ML-r2SCAN+rVV10 gives CdRb6As2N9 in I-4 a phonon contribution to the Helmholtz free energy (T = 200 K) of 31.5 meV/atom.
ML-r2SCAN+rVV10 and r2SCAN gives In3AgP2S2 in P-4m2 a hole polaron binding energy of 19.2 meV.
ML-r2SCAN shifted to the HSE06 gap gives PtTbF7 in P21/c (remark: 4f levels left out) an estimated offset of the absorption onset above the band gap of 0.131 eV.
ML-r²SCAN gives ZnCu2NiSc4 in R-3m a bulk modulus of 97 GPa.
ML-r²SCAN gives ZnLa6Sb2 in P-62m an ε2^inter(1 eV) of 33.5.
ML-r²SCAN predicts that CaBe2Cu10 in C2/m has a maximum ρλ over the transport axes of 14.2 ×10⁻¹⁶ Ω m².
ML-r2SCAN, against HSE06's band edges predicts that the N_{i} defect in Ta2Ba2O7 in Cmcm has an energy separation between the deepest defect level and the nearest band edge of 2.12 eV.
ML-r2SCAN+rVV10 gives Mo (110) deposited on Sr-terminated SrVO3 (001) an interfacial separation of 2.58 Å.
ML-r2SCAN with HSE06 band edges gives the W_{Y} defect in WYN3 in C2/c (in the growth that favours it most) (remark: further charges may be stable) a formation energy (charge +2, Fermi level at VBM) of -1.82 eV.
ML-r²SCAN predicts that Cr4W3V2 in P21/m has an ε2^inter(1.5 eV) of 33.9.
ML-r²SCAN predicts that Ba3AgMo3PPb4O20 in P1 has a phonon contribution to the Helmholtz free energy (T = 50 K) of 58.9 meV/atom.
ML-r²SCAN gives AuMn3C in Cmcm an ε2^inter(1.5 eV) of 23.8.